All values below are estimates from a machine-learned model of what the named method would give, not calculations or measurements. Some random noise has been added.

For a film of Cr(110) on baddeleyite-type ZrO2(111) with 4.0e14 Zr atoms per square centimetre at the interface (remark: this method failed a lab check: a work of adhesion's change between two substrates), we find the ML-r2SCAN+rVV10 relaxed work of adhesion to be 1.1 J/m2.
The pairing energy (isolated neutral defects minus neutral pair, positive if bound) for one Mo atom in place of a host Si atom in the first coordination shell of a single P atom replacing O in ZrSiO4, according to ML-HSE06, is 2.2 eV.
ML-HSE06 binding energy (neutral pair relative to its separate neutral parts, positive if bound) for the nearest-neighbour configuration of an empty Be lattice site and Cd on the Be sublattice in BeO (P63mc): 1.74 eV.
For the relaxed adhesion energy (work per area to split the interface, minimized over which surface keeps the impurity) of the RuAl(110)-on-ζ-Fe2N-type W2C(111) interface carrying Zr impurities at 6.1e14 cm⁻² (remark: this method has passed no lab check, and failed one on pairs that react), ML-r2SCAN+rVV10 yields 3.6 J/m2.
ML-r2SCAN+rVV10 predicts the relaxed separation energy per unit area for an interface holding an amount of Mn equivalent to 1/2 ML between Rh(111) and TiO2(101) (rutile structure) (remark: this method failed a lab check: a work of adhesion's change between two substrates) to be 1.92 J/m2.
For an interface between amorphous SiO2 and Si(001) containing an extra Fe atom between lattice sites (remark: an idealized interface; a learned potential made the glass), the segregation energy (energy change on moving the dopant from inside the semiconductor to its most stable interface site) at the ML-r2SCAN level of theory is -0.5 eV.
Q: What is the ML-HSE06 defect binding energy (pair and separate parts all uncharged, positive means bound) for one N atom in an interstitial position paired with Ca substituting for N at nearest-neighbour distance in Si2N2O? A: 7.30 eV.
The ML-r2SCAN+rVV10 prediction for the relaxed interfacial work of separation of the Pt(001)/zircon-type HfSiO4(100) boundary decorated with 12.8 B atoms per square nanometre (remark: this method failed a lab check: a work of adhesion's change between two substrates) is 1.52 J/m2.
[ML-HSE06] The pairwise binding energy for Zn at a site normally held by Si paired with the Mo_i defect at nearest-neighbour distance in orthorhombic Si2N2O (remark: all defects neutral) is about 6.0 eV.
At the ML-r2SCAN level, the impurity-modified work of separation for the Au(001)-on-Pd2Si(11-21) (Fe2P structure) interface carrying Mn at a dose of 7.5e14 cm^-2 (remark: not checked against measurements) is 2.3 J/m2.
Based on ML-HSE06, the pair stabilization energy (energy saved by combining two neutral defects into a neutral complex) for the P_N substitutional defect and an interstitial O atom in adjacent positions in the cubic BN lattice is estimated at 1.6 eV.
Q: What is the ML-HSE06 defect-pair binding energy for an extra Fe atom between lattice sites and Ca substituting for Mg in adjacent positions in the MgO lattice (remark: all defects neutral)? A: 1.0 eV.
What does ML-HSE06 give for the incremental binding energy (separate cluster and interstitial minus the combined complex, all neutral) of the Au interstitial added to the vacancy-dopant cluster Al2V in Ge? 4.30 eV.
The value we adopt for the ML-r2SCAN best-site segregation energy of one Zr atom in an interstitial position at the interface between AgZn and Si(111) (remark: an idealized interface) is -2.1 eV.
